ML estimates for materials that may not exist (not first-principles results):

tetragonal CuAl2(211)/bcc W(110) interface by ML-r2SCAN+rVV10 (remark: this method failed a lab check) -> W_sep 4.2 J/m2
triclinic Sr3Zr2B6O16 (space group P-1, #2) by ML-r2SCAN+rVV10 -> bulk modulus 95 GPa